ML estimates for known or invented materials

amorphous SiO2/HfO2 with an oxide layer of 75% Ga and 25% Gd was studied in ML-DFT-r2SCAN (remark: a learned potential made the glass; this method failed a lab check; the HfO2 is largely crystalline), where its shift in threshold voltage equals -0.06 V.
Within ML-DFT-r2SCAN, amorphous SiO2/HfO2 with an oxide layer of 50% Ba and 50% Zr, at 3.6×10¹⁴ cations/cm² (remark: a learned potential made the glass; this method failed a lab check; the HfO2 is largely crystalline) is found to have a shift in threshold voltage of -0.86 V.
a-SiO₂/(La,Lu)Ox/a-HfO₂ (La:Lu = 75:25 in the interlayer) was studied in ML-DFT-r2SCAN (remark: a learned potential made the glass; this method failed a lab check; the HfO2 is largely crystalline), where its shift in threshold voltage equals -0.54 V.
Within ML-DFT-r2SCAN, a-SiO₂/(Tc,La)Ox/a-HfO₂ (Tc:La = 75:25 in the interlayer) (remark: a learned potential made the glass; this method failed a lab check; the HfO2 is largely crystalline) is found to have a shift in threshold voltage of -0.36 V.
a-SiO₂/(Ta,Pb)Ox/a-HfO₂ (Ta:Pb = 75:25 in the interlayer) was studied in ML-DFT-r2SCAN (remark: a learned potential made the glass; this method failed a lab check; the HfO2 is largely crystalline), where its shift in threshold voltage equals -0.38 V.
Within ML-DFT-r2SCAN, a-SiO₂/(Th,U)Ox/a-HfO₂ (Th:U = 75:25 in the interlayer) (remark: a learned potential made the glass; this method failed a lab check; the HfO2 is largely crystalline) is found to have a shift in threshold voltage of -0.30 V.
a-SiO₂/(Po,Ba)Ox/a-HfO₂ (Po:Ba = 75:25 in the interlayer) was studied in ML-DFT-r2SCAN (remark: a learned potential made the glass; this method failed a lab check; the HfO2 is largely crystalline), where its shift in threshold voltage equals -1.05 V.
a-SiO₂/(Ga,In)Ox/a-HfO₂ (Ga:In = 75:25 in the interlayer) was studied in ML-DFT-r2SCAN (remark: a learned potential made the glass; this method failed a lab check; the HfO2 is largely crystalline), where its shift in threshold voltage equals 0.05 V.
Within ML-DFT-r2SCAN, a-SiO₂/(Mo,Be)Ox/a-HfO₂ (Mo:Be = 75:25 in the interlayer) (remark: a learned potential made the glass; this method failed a lab check; the HfO2 is largely crystalline) is found to have a shift in threshold voltage of -0.12 V.
amorphous SiO2/HfO2 with an oxide layer of 75% Ti and 25% Ca was studied in ML-DFT-r2SCAN (remark: a learned potential made the glass; this method failed a lab check; the HfO2 is largely crystalline), where its shift in threshold voltage equals -0.27 V.
Within ML-DFT-r2SCAN, amorphous SiO2/HfO2 with an oxide layer of 75% Zr and 25% Nb (remark: a learned potential made the glass; this method failed a lab check; the HfO2 is largely crystalline) is found to have a shift in threshold voltage of -0.09 V.
Within ML-DFT-r2SCAN, amorphous SiO2/HfO2 with an oxide layer of 75% Rb and 25% W (remark: a learned potential made the glass; this method failed a lab check; the HfO2 is largely crystalline) is found to have a shift in threshold voltage of -1.63 V.
Within ML-DFT-r2SCAN, amorphous SiO2/HfO2 with an oxide layer of 75% Pm and 25% Na (remark: a learned potential made the glass; this method failed a lab check; the HfO2 is largely crystalline) is found to have a shift in threshold voltage of -0.91 V.
Within ML-DFT-r2SCAN, an amorphous SiO₂/HfO₂ stack with an oxide layer whose cations are 50% indium and 50% niobium at a combined areal density of 3.6×10¹⁴ cm⁻² (remark: a learned potential made the glass; this method failed a lab check; the HfO2 is largely crystalline) is found to have a shift in threshold voltage of -0.14 V.
Within ML-DFT-r2SCAN, a-SiO₂/(Tb,La)Ox/a-HfO₂ (Tb:La = 75:25 in the interlayer) (remark: a learned potential made the glass; this method failed a lab check; the HfO2 is largely crystalline) is found to have a shift in threshold voltage of -0.48 V.
a-SiO₂/(B,Ca)Ox/a-HfO₂ (B:Ca = 50:50 in the interlayer) was studied in ML-DFT-r2SCAN (remark: a learned potential made the glass; this method failed a lab check; the HfO2 is largely crystalline), where its shift in threshold voltage equals -0.60 V.